Values estimated by a neural network for materials that may not exist

[an ML model of the study of a defect (r2SCAN, against HSE06's band edges)] Ga2Mg3N4 (C2/c, #15), Cd interstitial (Cd_i) (remark: further charges may be stable): defect formation energy E_f (EF at midgap, most favorable chemical potentials) = 4.21 eV
[ML-DFT (r2SCAN)] AlCu5Pd2 (P4/mmm, #123): enthalpy of formation = -0.26 eV/atom